{"compound": "Ni (111)/HfSi (111) (FeB structure) stack", "method": "ML-r2SCAN+rVV10", "remark": "this method failed a lab check", "interface separation energy [J/m^2]": 4.09}
{"compound": "amorphous Zr0.54Ti0.22La0.13Hf0.11Ox", "method": "ML-r2SCAN+rVV10", "remark": "a learned potential made the glass", "mass density [g/cm^3]": 5.77}
{"compound": "1L-MoSi2N4 contacted by WSi2 (110)", "method": "ML-r2SCAN+rVV10 with HSE06 band edges", "remark": "this method failed a lab check", "electron Schottky barrier [eV]": 0.38}
{"compound": "monolayer PdS2 on CuZn(110)", "method": "ML-r2SCAN+rVV10", "work per unit area to rigidly separate the interface [J/m^2]": 1.00}
{"compound": "orthorhombic Ag4Si4Tb3", "space_group": "#71", "method": "ML-r2SCAN", "room-temperature resistivity [μΩ cm]": 30.3}
{"compound": "orthorhombic Cl2CrO2", "space_group": "#26", "system": "chlorine self-interstitial", "method": "ML-DD-RSH-CAM", "remark": "further charges may be stable", "(0/-) defect level above the top of the valence band [eV]": 3.51}
{"compound": "orthorhombic Al8Ga4Sb6Si3Te3", "space_group": "#38", "system": "antimony-on-tellurium antisite", "method": "ML-HSE06", "remark": "further charges may be stable", "(0/-) defect level above the top of the valence band [eV]": 0.08}
{"compound": "tetragonal BaPRb4(112) surface", "space_group": "#129", "method": "ML-r2SCAN", "work function Φ [eV]": 1.95}
{"compound": "tetragonal Ba4Ge2O11W", "space_group": "#82", "method": "ML-r2SCANh", "remark": "without LO-TO splitting", "highest phonon wavenumber at q = 0 (without LO–TO splitting) [cm^-1]": 882}
{"compound": "amorphous silicon aluminum lanthanum oxynitride (Si0.69Al0.18La0.13O0.923N0.615)", "method": "an ML model of a learned potential", "mass density [g/cm^3]": 3.35}
{"compound": "Zr (0001)/Sn-terminated CaSnO3 (010) (orthorhombic perovskite structure) stack", "method": "ML-r2SCAN+rVV10 with HSE06 band edges", "electron Schottky barrier [eV]": 0.49}
{"compound": "monoclinic Be10Ni5O21Sc4", "space_group": "#12", "method": "an ML model of a calculation of effective masses (r2SCAN on HSE06's structure, without spin-orbit coupling)", "⟨mh*⟩ [m_e]": 4.2}
{"compound": "tetragonal Al4Ni5Rh2RuTi2", "space_group": "#123", "method": "ML-r2SCAN", "formation enthalpy [eV per atom]": -0.72}
{"compound": "Pt3Zn on Ge(001)", "method": "ML-r2SCAN with HSE06 band edges", "remark": "this method failed a lab check", "electron Schottky barrier [eV]": 0.66}
{"compound": "amorphous ZrTiHfOx (Zr:Ti:Hf = 43:29:28)", "method": "ML-r2SCAN+rVV10", "remark": "a learned potential made the glass", "E-modulus [GPa]": 137}
{"compound": "amorphous silicon yttrium oxynitride (Si0.74Y0.26O0.592N0.852)", "method": "ML-r2SCAN+rVV10", "remark": "a learned potential made the glass", "E-modulus [GPa]": 151}